Machine-learning estimates, not calculations

crystal, symmetry, case, theory, remark, result
4H-SiC, P63mc, one K atom in an interstitial position immediately neighbouring Li at an interstitial site, surrogate HSE06, shallow levels aren't counted, ε(+2/0) measured down from the conduction band edge 0.65 eV
HfO2, Pca21, Si_Hf-W_Hf pair, surrogate HSE06, -, association energy for Si_Hf(-2) + W_Hf(-4) → Si_Hf–W_Hf(-6) -0.66 eV
wurtzite GaN, -, interstitial Na beside Fe on the Ga site, ML-predicted HSE06, shallow levels aren't counted, ε(+1/0) above the valence band maximum 2.04 eV
α-quartz SiO2, -, Sr on Si's site next to interstitial Li, estimated HSE06, shallow levels aren't counted, thermodynamic charge transition level (+1/0) from the valence band 1.55 eV
monoclinic ZrO2, -, nearest-neighbour configuration of the La-on-Zr substitution and the P-on-O substitution, ML-HSE06, shallow levels aren't counted, "+1/0 level, VBM-referenced 2.7 eV"